At the ML-hybrid DFT (HSE06) level, Sc on Mg's site in Mg2Ge3O8 (C2/m) (remark: further charges may be stable) shows an E(0/-1) - E_VBM of 5.25 eV.